Rough figures, taken from calculations and perturbed at random

Crystal & Case & Method & Remark & Barrier to migration along the (0 0 1) plane [eV] \\
\hline
rhombohedral yttrium oxyfluoride & S interstitial migration, doubly positive & approximate r²SCAN & In r2SCAN a form with the displaced host atom further from the guest, or the host further rearranged, lies up to 0.6 eV below the lowest compact form; In r2SCAN the search met a form with two or more host atoms on other elements' sites, 2.3 eV under the path's top & 1.76 \\